orthorhombic strontium tantalum nitride Sr3TaN3 [Cmcm, orthorhombic] / ML-r2SCAN meta-GGA / electron effective mass m* 0.93 m_e
silicon magnesium oxynitride glass (Mg/(Si+Mg) = 0.16, N/(N+O) = 0.32) / ML-r2SCAN meta-GGA (remark: a learned potential made the glass) / formation energy per atom -2.23 eV/atom
CoNb2S6 [P-1] / ML-DFT-LDA / B_0 47.1 GPa
Mg2Fe14Ga3 [R-3m] / ML-DFT (PBEsol) / B_0 155 GPa
ZnO(10-10) contacted by ZrVSi / ML-r2SCAN meta-GGA / interfacial energy γ -1.15 J m⁻²
interface between crystalline MoScN2 and a-Al2O3 / ML-r2SCAN meta-GGA (remark: a learned potential made the glass; this method failed a lab check) / effective workfunction Φ_eff 3.39 eV
rhombohedral Ca2Ni16Zn intermetallic [R3m, rhombohedral] / ML-DFT (PBEsol) / enthalpy of formation -0.08 eV/atom
monolayer GeS on AuIn2(111) / ML-r²SCAN+rVV10 with HSE06 band edges (remark: this method failed a lab check) / electron barrier height 0.87 eV
monoclinic Zn4CO [Pm, monoclinic], V_Zn (q = 0), μ_Zn at the Zn-rich limit / ML-r2SCAN meta-GGA / defect formation enthalpy ΔH_f 0.50 eV
Y5Al4 [P21/c] / ML-r2SCAN meta-GGA (remark: without LO-TO splitting) / highest phonon wavenumber at q = 0 (without LO–TO splitting) 307 cm-1
triclinic Li2Cd3(SeO3)4 [P-1, triclinic], V_O (q = 0), μ_O at the O-rich limit / ML-r2SCAN meta-GGA / defect formation enthalpy ΔH_f 2.56 eV
diamond(110) contacted by Y5Si3 / ML-r²SCAN with HSE06 band edges (remark: this method failed a lab check) / electron barrier height 4.15 eV